Machine-learning estimates, not calculations

ML-predicted r2SCAN+rVV10 run on Pm-3m TmAu(100) on Pm-3m NiAl(110) finished: ideal work of separation (W_sep) = 2.94 J m⁻²